Crystal  Space group  System  Theory  Result
In3PtBa  I4mm  In_i migration, path: the easiest  ML-r2SCAN on a learned potential's paths  migration barrier 0.2 eV
Sn3Ga3Na4O12Br  P-43n  -  ML-r2SCAN  shear modulus 15 GPa